These calculated values have been blurred a little, so none is exact

hexagonal GaN, beryllium replacing a gallium atom paired with lithium in place of one gallium atom by approximate HSE06 (remark: the host may rearrange around Be_Ga–Li_Ga(0)) => transition level above valence band (0/-2) 0.87 eV
monoclinic Ga2O3, Be_Ga substitution next to Zn at a Ga site by approximate HSE06 => transition level above valence band (0/-1) 1.57 eV
monoclinic ZrO2, La on the Zr sublattice adjacent to Cl on the O sublattice by approximate HSE06 => transition level above valence band (+2/0) 0.65 eV
monoclinic HfO2, complex of aluminum in place of one hafnium atom and an indium atom occupying a hafnium site by approximate HSE06 (remark: the host may rearrange around Al_Hf–In_Hf(+1); a lower state of Al_Hf–In_Hf(+1) may be missing; the host may rearrange around Al_Hf–In_Hf(0)) => transition level above valence band (+1/0) 0.48 eV